README: all listed values are machine-learned estimates of what the stated method would give and should not be cited as calculations or measurements. Some random noise has been added.

Note that the surrogate HSE06 binding energy Eb (positive means attraction) for neutral pair from neutral constituents for a defect pair of interstitial chromium and hafnium substituting for silicon in 4H-carborundum (P63mc) is 0.7 eV.
Density functional theory with surrogate HSE06 puts the binding energy of the complex (neutral pair from neutral constituents, energy released on pairing) for the Be_Si-La_Si associate in diamond cubic Si (No. 227) at about 1.90 eV.
In this work, the film-substrate work of separation (including relaxation, with the impurity remaining on the surface where it is more stable) for HfC (001) coated with Sn (100), with Zr at 1.9 atoms per nm² at the boundary (remark: this method has passed no lab check, and failed one on pairs that react) at the surrogate r²SCAN+rVV10 level is about 1.8 J/m^2.
The interstitial trapping energy (energy before capture minus energy after, neutral charge states throughout) obtained with surrogate HSE06 for the defect in diamond cubic silicon (Fd3̄m, cubic) made by adding one Ta atom in an interstitial position to a complex of one vacancy and four In on adjoining lattice sites is about 1.5 eV.
